ML-DFT-HSE06 gives CsNiO2F (Ama2) a predicted electronic band gap of 2.96 eV.
ML-DFT-HSE06 gives BiTe₂IrO₈ (Cmmm) a predicted electronic band gap of 0.00 eV.